Crystal & Method & Remark & Electron barrier [eV] \\
\hline
monolayer α-In2Se3 (octahedral In down) on TiC(100) & ML-r²SCAN+rVV10 with HSE06 band edges & this method failed a lab check & -0.37 \\
1L WSi$_{2}$N$_{4}$ supported on NiSi$_{2}$(110) & ML-r²SCAN+rVV10 with HSE06 band edges & this method failed a lab check & 1.58 \\
1L SnS$_{2}$ supported on Sb(01$\bar{1}$2) & ML-r²SCAN+rVV10 with HSE06 band edges & this method failed a lab check & 0.23 \\
1L phosphorene supported on graphite & ML-r²SCAN+rVV10 with HSE06 band edges & this method failed a lab check & 0.74 \\
1L Bi$_{2}$Te$_{3}$ supported on AuAl$_{2}$(111) & ML-r²SCAN+rVV10 with HSE06 band edges & this method failed a lab check & -0.87 \\
monolayer GaS on Ag(110) & ML-r²SCAN+rVV10 with HSE06 band edges & this method failed a lab check & 0.39 \\
1L TiS$_{3}$ supported on TaN(110) & ML-r²SCAN+rVV10 with HSE06 band edges & this method failed a lab check & -0.03 \\
1L SnSe$_{2}$ supported on PdBi$_{2}$ & ML-r²SCAN+rVV10 with HSE06 band edges & this method failed a lab check & 0.08 \\
1L arsenene supported on Pb(100) & ML-r²SCAN+rVV10 with HSE06 band edges & this method failed a lab check & 0.62 \\
1L Bi$_{2}$Se$_{3}$ supported on AuAl$_{2}$(111) & ML-r²SCAN+rVV10 with HSE06 band edges & this method failed a lab check & -0.89 \\
1L WSi$_{2}$N$_{4}$ supported on Zn(10$\bar{1}$0) & ML-r²SCAN+rVV10 with HSE06 band edges & this method failed a lab check & 1.17 \\
1L GaSe supported on MoSi$_{2}$(110) & ML-r²SCAN+rVV10 with HSE06 band edges & this method failed a lab check & 0.62 \\
monolayer ZrS2 on VTe2 & ML-r²SCAN+rVV10 with HSE06 band edges & this method failed a lab check & 0.27 \\
1L Bi$_{2}$Te$_{3}$ supported on Ta(111) & ML-r²SCAN+rVV10 with HSE06 band edges & this method failed a lab check & -0.59 \\
monolayer SnS on Ru(0001) & ML-r²SCAN+rVV10 with HSE06 band edges & this method failed a lab check & 0.82 \\
1L ZrNCl supported on Nb$_{2}$CS$_{2}$ & ML-r²SCAN+rVV10 with HSE06 band edges & this method failed a lab check & 1.11 \\